## lead zinc sulfide PbZn2S4 [P-1]
ML-DFT (r2SCAN) results
formation energy: -0.62 eV/atom

## intermetallic LaAg3Bi4Pd13 [Cm]
ML-DFT (r2SCAN) results
plasma frequency: 3.11 eV